Rough figures, taken from calculations and perturbed at random

Calculations on a complex of O occupying one N site and substitutional Zn on the Ga site at nearest-neighbour separation in wurtzite GaN with approximate HSE06 yield a charge-conserving binding energy for O_N(+1) + Zn_Ga(-1) → O_N–Zn_Ga(0) of 0.53 eV.
With approximate HSE06, we obtain for the O vacancy beside a Ca atom occupying a Hf site in monoclinic HfO2 a binding energy of the pair in charge state -1 of 1.21 eV.